Estimates, from a fitted model

# ML-estimated band gap E_g [electron volts]; ML-estimated atomic volume Ω [Å³]; ML-estimated thermal conductivity κ [W/(m K)]
Mn3CdSiAs4 is 1.15, 21.1, 2.71
LuBi2Se4Cl is 0.94, 26.6, 0.58
PSb is 0.82, 23.9, 9.2
Li2HgI4 is 2.81, 34.9, 0.62
Na9Ag15Cl2O11 is 2.00, 16.34, 0.95
Lu2S3O12 [R-3] is 7.53, 15.31, 3.59
Fe2.7Si0.3O4 is 1.86, 10.33, 4.93
In6SiO11 is 3.80, 12.37, 4.12
Hg0.8Zn0.2Se is 0.40, 27.2, 0.86
CsAl5S12Cd4 is 3.43, 24.0, 1.20
ErTe3Bi is 0.24, 32.7, 0.82
RbB3P2S10 [I41/a] is 3.47, 22.6, 1.74
Lu(SbS2)2 is 1.41, 24.0, 1.02
Ga4GeSe7 is 2.48, 25.2, 1.25
Zn5.7Co0.3S5Br2 is 2.88, 21.7, 2.00
K3B0.97Sb0.03As2 is 1.92, 31.5, 1.40
Mn0.45Zn0.55GeN2 is 2.66, 11.89, 12.9
Sc(AgSe)3 is 0.86, 21.8, 0.394
Li2CoSi3S8 is 2.58, 20.1, 1.84
Y2NiO4 [I4/mmm] is 3.29, 11.98, 3.61
AlSb2S4Cl is 1.91, 24.2, 1.02
Si0.39Ge0.61 is 1.00, 21.6, 59
As3C4Ag is 2.44, 19.36, 5.1
EuIn2Si4Ir4 is 0.31, 17.63, 3.98